| formula | symmetry | system | theory | remark | result |
|---|---|---|---|---|---|
| largely disordered BaRu–HfSiO4 interface | - | - | ML-DFT (r2SCAN) | a learned potential made the glass; this method failed a lab check | WF_eff 3.54 eV |
| MnNbSi2O7 | C2 | - | ML-DFT (r2SCAN) | - | modulus of rigidity 68 GPa |
| Co2Pd9Pt(111) surface | P4/mmm | - | ML-DFT (PBEsol) | - | surface formation energy 1.90 J m⁻² |
| Na18Sn3TePb2Cl26 | Pmm2 | - | ML-r²SCAN+rVV10 | - | effective mass of a hole (m*_h) 0.86 m_0 |
| Mg2SnTe2Se | Imm2 | - | ML-DFT (r2SCAN) | - | predicted band gap 0.98 eV |
| Fe2Al9 | P2_1/c | - | ML-DFT (r2SCAN) | - | electron-phonon resistivity at 300 K 102 micro-ohm cm |
| Sr5P4 | Cmce | temperature: 300 | ML-r²SCAN+rVV10 | - | isotropic average of the lattice thermal conductivity tensor at room temperature without isotopic disorder (phonon Boltzmann equation, r2SCAN meta-GGA) 2.12 W/(m K) |
| Re-doped Al at 750 K | - | - | ML-DFT (r2SCAN) | - | Gibbs energy of GB segregation -0.29 eV |
| Si9Sn9H11IN2O | P-1 | - | ML-r²SCAN+rVV10 | - | effective mass of a hole (m*_h) 0.96 m_0 |
| amorphous Fe69Zr16Co9W6 | - | - | ML-DFT (r2SCAN) | a learned potential made the glass; the modulus is about 15% above a fully relaxed glass's | Young's modulus of elasticity 130 GPa |
| ZrNbSn4Ir12 | P3 | - | ML-r²SCAN+rVV10 | - | formation energy per atom -0.37 eV atom⁻¹ |
| F-43m ZnSe(111)B on P-3m1 SrZn2P2(0001), fit 2 | - | - | ML-r²SCAN+rVV10 | this method failed a lab check | W_sep 0.97 J m⁻² |
| SrCaP2 | P-62m | copper-on-phosphorus substitution (Cu_P) | ML-r²SCAN+rVV10 with HSE06 band edges | further charges may be stable | acceptor ionization energy (0/1-) 0.65 eV |
| Al (aluminum) | P6_3/mmc | dilute In impurity | ML-DFT (r2SCAN) | - | ΔH_sol (elemental solute reference) 0.86 eV |
| Mn7(AsO4)6 | P-1 | (100) surface | ML-DFT (r2SCAN) | - | ionization potential (IP) 6.21 eV |
| Hf2Si on an InGaAs2(001) substrate | - | - | ML-DFT (r2SCAN) | - | interfacial energy 0.36 J m⁻² |
| RbCrV2O7(001) surface | P2_1/c | - | ML-DFT (r2SCAN) | - | r²SCAN ΔE_ads(O) 2.78 eV |
| Ti4Fe2PdAu3(11-20) surface | P3m1 | - | ML-DFT (r2SCAN) | - | work function φ 4.43 eV |
| Ta6Nb4Ge5Pd15 | Fmmm | - | ML-DFT (r2SCAN) | - | predicted band gap 0.00 eV |
| tetragonal PtS(001) on a fergusonite NdNbO4(22-1) substrate | - | - | ML-r²SCAN+rVV10 with HSE06 band edges | 4f levels left out | VBM of PtS relative to NdNbO4 2.39 eV |
| Sc2HfNbO6 | Fm-3m | (210) surface | ML-DFT (PBEsol) | - | work function φ 3.15 eV |
| RbAgTa4P2Se20 | P1 | - | ML-HSEsol | - | ε(0) 9.6 |
| Al2SbAs | I-42d | As on Al's site | ML-r²SCAN+rVV10 with HSE06 band edges | further charges may be stable | transition level ε(1+/0) measured from the VBM 0.77 eV |
| a-Ta0.52Ga0.29Sc0.19O1.44N0.38 | - | - | ML-DFT (r2SCAN) | a learned potential made the glass | ΔE_f -2.45 eV atom⁻¹ |